Surrogate-model predictions

compound & functional & remark & work of separation [J m-2] \\
\hline
FeAl$_6$(001) (Cmcm) on top of copper(100) (Fm$\bar{3}$m) & ML-predicted r²SCAN+rVV10 & - & 2.96 \\
iridium monosilicide (011) (Pnma) on top of aluminum phosphide (100) (F$\bar{4}$3m) & ML-predicted r²SCAN+rVV10 & this method failed a lab check: work of separation & 2.17 \\
palladium(111) (Fm$\bar{3}$m) on top of dinickel boride (110) (I4/mcm) & ML-predicted r²SCAN+rVV10 & - & 3.94 \\
BaAg$_2$(011) (Imma) on top of tungsten(110) (Im$\bar{3}$m) & ML-predicted r²SCAN+rVV10 & - & 2.09 \\
OsAl$_2$(001) (I4/mmm) on top of Ca$_4$As$_2$O(001) (I4/mmm) & ML-predicted r²SCAN+rVV10 & - & 1.08 \\
gold(111) (Fm$\bar{3}$m) on top of aluminum fluoride (0001) (R$\bar{3}$c) & ML-predicted r²SCAN+rVV10 & this method failed a lab check: work of separation & 0.31 \\
P63/mmc Ti(0001) on Fm-3m KCl(100) & ML-predicted r²SCAN+rVV10 & this method failed a lab check: work of separation & 0.46 \\
Fm-3m YSe(100) on I4/mcm TlInSe2(110) & ML-predicted r²SCAN+rVV10 & this method failed a lab check: work of separation & 1.24 \\
Fm-3m YSe(100) on F-43m GaAs(110) & ML-predicted r²SCAN+rVV10 & this method failed a lab check: work of separation & 1.08 \\
P-4m2 CdZnTe2(100) [zincblende (110)] on Cmc21 Bi2SiO5(110) & ML-predicted r²SCAN+rVV10 & - & 0.36 \\
Ca$_3$SnO(110) (Pm$\bar{3}$m) on top of germanium telluride (110) (Fm$\bar{3}$m) & ML-predicted r²SCAN+rVV10 & - & 1.14 \\
R-3m RbLuS2(0001) on R3m InSe(0001) & ML-predicted r²SCAN+rVV10 & - & 0.23 \\
P63/mmc Re(0001) on Fm-3m Cu(110) & ML-predicted r²SCAN+rVV10 & - & 3.61 \\
TbNiSb(100) (F$\bar{4}$3m) on top of silicon carbide (100) (F$\bar{4}$3m) & ML-predicted r²SCAN+rVV10 & - & 3.56 \\
aluminum(111) (Fm$\bar{3}$m) on top of lutetium stannate (110) (Fd$\bar{3}$m) & ML-predicted r²SCAN+rVV10 & this method failed a lab check: work of separation & 1.5 \\
cadmium diphosphide (100) (Pna2$_1$) on top of strontium molybdate (001) (I4$_1$/a) & ML-predicted r²SCAN+rVV10 & - & 0.59 \\
Pm-3m LiTl(110) on F-43m CuCl(110) & ML-predicted r²SCAN+rVV10 & this method failed a lab check: work of separation & 0.92 \\
tin(100) deposited on tantalum pentoxide (110) & ML-predicted r²SCAN+rVV10 & this method failed a lab check: a work of adhesion's change between two substrates & 0.6 \\
lead telluride (100) (Fm$\bar{3}$m) on top of rubidium auride oxide (110) (Pm$\bar{3}$m) & ML-predicted r²SCAN+rVV10 & - & 0.49 \\
I4/mmm Pa(110) on Cmcm ScSi(111) & ML-predicted r²SCAN+rVV10 & - & 2.67 \\
thallium(0001) deposited on ZrO2-terminated barium zirconate (001) & ML-predicted r²SCAN+rVV10 & this method failed a lab check: a work of adhesion's change between two substrates & 0.59 \\
molybdenum phosphide (10$\bar{1}$1) (P$\bar{6}$m2) on top of BaCu$_2$Se$_2$(001) (Pnma) & ML-predicted r²SCAN+rVV10 & this method failed a lab check: work of separation & 2.2 \\
cesium hexachloroplatinate (100) (Fm$\bar{3}$m) on top of cadmium selenide (11$\bar{2}$0) (P6$_3$mc) & ML-predicted r²SCAN+rVV10 & - & 0.18 \\
zinc selenide (100) (F$\bar{4}$3m) on top of ceria(110) (Fm$\bar{3}$m) & ML-predicted r²SCAN+rVV10 & - & 1.15 \\
aluminum(111) (Fm$\bar{3}$m) on top of thorium monoselenide (100) (Fm$\bar{3}$m) & ML-predicted r²SCAN+rVV10 & - & 1.43 \\
magnesium oxide (100) (Fm$\bar{3}$m) on top of CaIn$_2$P$_2$(10$\bar{1}$0) (P6$_3$/mmc) & ML-predicted r²SCAN+rVV10 & - & 0.38 \\
Cu$_3$Au(111) deposited on TiSi-terminated pentatitanium trisilicide (0001) & ML-predicted r²SCAN+rVV10 & this method has passed no lab check, and failed one on pairs that react & 2.84 \\
P63/mmc Sr(10-11) on P63/mmc Mg(10-10) & ML-predicted r²SCAN+rVV10 & - & 1.09 \\
copper(111) deposited on strontium hafnate (001) & ML-predicted r²SCAN+rVV10 & this method failed a lab check: a work of adhesion's change between two substrates & 1.15 \\
I4/mcm Hf2Si(001) on P6/mmm LaZn5(0001) & ML-predicted r²SCAN+rVV10 & - & 3.43 \\
lanthanum aluminate (100) (Pm$\bar{3}$m) on top of Bi$_2$GeO$_5$(100) (Cmc2$_1$) & ML-predicted r²SCAN+rVV10 & - & 2.23 \\
copper scandium oxide (10$\bar{1}$0) (P6$_3$/mmc) on top of sodium oxide (110) (Fm$\bar{3}$m) & ML-predicted r²SCAN+rVV10 & - & 1.05 \\